Learned estimates of DFT results for materials that may not exist (not simulated directly).

ML-r²SCAN run on PaZrTiPd3 in R3m, (11-23) slab finished: γ_surf = 1.68 J/m^2
ML-r²SCAN run on PV2B6 in R-3m, (11-20) slab finished: γ_surf = 2.58 J/m^2